| Crystal | Symmetry | Method | Hole mass (along c) [m_e] |
|---|---|---|---|
| BeCdAgBS4 | I-4 | ML-r2SCAN+rVV10 | 1.65 |